Ba3CuAg [C2/m], Ag and Ba on each other's sites, charge: 0; ML-DFT (r2SCAN); formation energy of a close antisite pair: 1.72 eV